Machine-learning estimates, not calculations

| crystal | case | method | remark | location of ε(+2/+1) above the valence band edge [eV] |
|---|---|---|---|---|
| α-quartz SiO2 | C on O's site next to interstitial Cr | ML-estimated HSE06 | shallow levels aren't counted | 1.62 |